# Properties predicted by machine learning for real and hypothetical materials

crystal & symmetry & system & functional & WF [eV] \\
\hline
ScCuAs2 & P4/nmm & (001) surface & ML-DFT (r2SCAN) & 5.2 \\
Yb4IrTe3 & I-43m & (110) surface & ML-r2SCAN+rVV10 & 3.5 \\